# Predictions of a model fitted to DFT for real and hypothetical materials (not first-principles results)

Crystal, Space group, System, Theory, Remark, Result
TiAl(101) on Y-terminated aluminium diboride-structured YB2(11−21), -, -, ML-r2SCAN+rVV10, this method failed a lab check, W_sep 2.47 J/m^2
BaSrZnWO6, Fm-3m, Dy-for-Zn substitution (Dy_Zn), ML-r2SCAN with HSE06 band edges, further charges may be stable; 4f levels left out, charge-state transition level (0/-) referenced to the VBM 4.22 eV
Pd(111) on zircon-structured HfSiO4(100), -, -, ML-r2SCAN+rVV10 with HSE06 band edges, -, ΦBn 3.30 eV
Sr3Os2O7, P6_3/mmc, "O diffusion via vacancies, path: the easiest", ML-r2SCAN on a learned potential's paths, -, migration barrier 1.78 eV